ML estimates for real and hypothetical materials (not first-principles results).

We ran ML-r2SCAN+rVV10 on rubidium silver beryllium bromide (RbAgBeBr4) (R-3) and found that its hole mass is 4 m_e.
We ran ML-r2SCAN+rVV10 on RbCdIrCl6 (P312) and found that its hole mass is 8 m_e.